According to ML-r2SCAN+rVV10 with HSE06 band edges, the hexagonal aluminum nitride (11-20)/tetragonal Sr4P2O(001) interface has a VBO (film relative to the substrate) of -1.96 eV.